Estimated by a model fitted to DFT

| formula | theory | remark | work of interfacial separation [J m⁻²] |
|---|---|---|---|
| Fm-3m Co2MnSn(100) on Pm-3m TbHg(100) | estimated r2SCAN+rVV10 | - | 3.62 |
| CoSn2(110)/ScSi(111) junction | estimated r2SCAN+rVV10 | - | 1.67 |
| In(101)/NbRh3(110) junction | estimated r2SCAN+rVV10 | - | 3.87 |
| HfSiS(001)/Sr3SnO(100) junction | estimated r2SCAN+rVV10 | - | 1.35 |
| TaNi2(001)/Cd(10-10) junction | estimated r2SCAN+rVV10 | - | 3.13 |
| LaGa2(10-12)/cubic PbTiO3(100) junction | estimated r2SCAN+rVV10 | this method failed a lab check: work of separation | 2.08 |
| ZrNi3(0001)/CoSi(111) junction | estimated r2SCAN+rVV10 | - | 4.05 |
| Pm-3m LaPb3(100) on Pm-3m RuAl(111) | estimated r2SCAN+rVV10 | - | 3.18 |